Estimated by a model fitted to DFT

[surrogate HSE06] 2H-tungsten diselenide, Ba_W–Cl_i: binding energy (positive if they attract) (Ba_W(-1) + Cl_i(+1) → Ba_W–Cl_i(0)) = 1.21 eV
[ML-estimated HSE06] Cu2O (Pn-3m), Ti on Cu's site next to interstitial Li: binding energy (positive if they attract) (Ti_Cu(0) + Li_i(0) → Ti_Cu–Li_i(0)) = 0.62 eV
[estimated HSE06] c-boron arsenide, F_As–In_B: binding energy (positive if they attract) (F_As(+2) + In_B(0) → F_As–In_B(+2)) = 1.34 eV
[ML-estimated HSE06] monoclinic hafnium oxide (P21/c), Na_i–O_i: binding energy (positive if they attract) (Na_i(+1) + O_i(-2) → Na_i–O_i(-1)) = 0.95 eV
[ML-estimated HSE06] m-zirconia, Y_Zr–V_Zr: binding energy (positive if they attract) (between neutral defects) = 0.03 eV
[estimated HSE06] β-Ga2O3 (C2/m), vacancy of O next to interstitial Cu: binding energy (positive if they attract) (v_O(0) + Cu_i(+1) → v_O–Cu_i(+1)) = 0.96 eV
[surrogate HSE06] rutile SnO2 (P42/mnm), Al on Sn's site next to Fe on Sn's site: binding energy (positive if they attract) (Al_Sn(-1) + Fe_Sn(0) → Al_Sn–Fe_Sn(-1)) = 0.06 eV
[ML-estimated HSE06] gallium nitride, C_i–Ga_i: binding energy (positive if they attract) (C_i(-1) + Ga_i(+1) → C_i–Ga_i(0)) = 2.55 eV
[ML-estimated HSE06] diamond cubic Si (Fd-3m), interstitial Be next to interstitial Si: binding energy (positive if they attract) (Be_i(0) + Si_i(+2) → Be_i–Si_i(+2)) = 1.7 eV
[ML-predicted HSE06] β-Si3N4 (P63/m), Ba on Si's site next to a vacancy of Si: binding energy (positive if they attract) (Fermi level at the valence band's top) = 4.14 eV
[ML-predicted HSE06] zinc oxide, N_O–Cr_i: binding energy (positive if they attract) (Fermi level at the conduction band's bottom) = 0.89 eV
[ML-estimated HSE06] tungstenite (tungsten disulfide) (P63/mmc), Al_W–Nb_W: binding energy (positive if they attract) (between neutral defects) = -0.25 eV
[surrogate HSE06] rutile germanium dioxide, As_Ge–Be_i: binding energy (positive if they attract) (Fermi level at mid-gap) = -0.7 eV
[ML-HSE06] germanium, B_Ge–Zn_Ge: binding energy (positive if they attract) (B_Ge(-1) + Zn_Ge(-2) → B_Ge–Zn_Ge(-3)) = -0.6 eV
[ML-predicted HSE06] α-quartz silica, Re_Si–Na_i: binding energy (positive if they attract) (Re_Si(+2) + Na_i(+1) → Re_Si–Na_i(+3)) = -1.36 eV
[surrogate HSE06] c-boron nitride, Al_B–Cl_N: binding energy (positive if they attract) (Fermi level at the valence band's top) = -0.06 eV
[ML-predicted HSE06] hafnium silicate (I41/amd), Y_Hf–V_Hf: binding energy (positive if they attract) (Y_Hf(-1) + v_Hf(0) → Y_Hf–v_Hf(-1)) = 0.14 eV
[estimated HSE06] zinc selenide, Mg_Zn–H_i: binding energy (positive if they attract) (Fermi level at the valence band's top) = 0.17 eV
[ML-HSE06] aluminum nitride, Mn_Al–Cr_i: binding energy (positive if they attract) (between neutral defects) = 3.12 eV
[surrogate HSE06] IGZO (P2/m), N_O–W_Zn, compositionally ordered alloy: binding energy (positive if they attract) (between neutral defects) = 1.84 eV
[surrogate HSE06] HZO (Pc), Y_Hf–O_i, compositionally ordered alloy: binding energy (positive if they attract) (Fermi level at the conduction band's bottom) = 0.11 eV
[ML-predicted HSE06] 4H-silicon carbide (P63mc), S_Si–N_i: binding energy (positive if they attract) (S_Si(+1) + N_i(-1) → S_Si–N_i(0)) = 1.85 eV
[ML-estimated HSE06] α-alumina (R-3c), La_Al–Na_i: binding energy (positive if they attract) (La_Al(0) + Na_i(-1) → La_Al–Na_i(-1)) = 0.79 eV
[surrogate HSE06] antiferrodistortive strontium titanate, Mg_Sr–Be_i: binding energy (positive if they attract) (Mg_Sr(0) + Be_i(+2) → Mg_Sr–Be_i(+2)) = 0.35 eV
[ML-predicted HSE06] zircon (ZrSiO4), Ag_Zr–Be_i: binding energy (positive if they attract) (Ag_Zr(-3) + Be_i(+2) → Ag_Zr–Be_i(-1)) = 3.26 eV
[ML-HSE06] CuAu-I ordered InGaAs2 (P-4m2), Fe_Ga–N_As, compositionally ordered alloy: binding energy (positive if they attract) (Fe_Ga(-1) + N_As(0) → Fe_Ga–N_As(-1)) = 0.32 eV
[surrogate HSE06] indium phosphide, As_In–Se_P: binding energy (positive if they attract) (As_In(+1) + Se_P(+1) → As_In–Se_P(+2)) = -0.3 eV
[ML-predicted HSE06] sinoite (disilicon dinitride oxide), F_O–K_i: binding energy (positive if they attract) (F_O(-1) + K_i(-1) → F_O–K_i(-2)) = -0.05 eV
[estimated HSE06] C-type yttrium oxide, K_Y–W_Y: binding energy (positive if they attract) (K_Y(-2) + W_Y(+3) → K_Y–W_Y(+1)) = 2.01 eV
[surrogate HSE06] ceria (CeO2) (Fm-3m), Fe on Ce's site next to Ta on Ce's site: binding energy (positive if they attract) (Fe_Ce(-2) + Ta_Ce(0) → Fe_Ce–Ta_Ce(-2)) = 0.56 eV
[ML-estimated HSE06] zinc-blende GaAs (F-43m), O on As's site next to interstitial Li: binding energy (positive if they attract) (O_As(-1) + Li_i(+1) → O_As–Li_i(0)) = 0.89 eV
[ML-predicted HSE06] CaF2 (Fm-3m), Sb on Ca's site next to Ta on Ca's site: binding energy (positive if they attract) (Sb_Ca(+1) + Ta_Ca(+1) → Sb_Ca–Ta_Ca(+2)) = -0.05 eV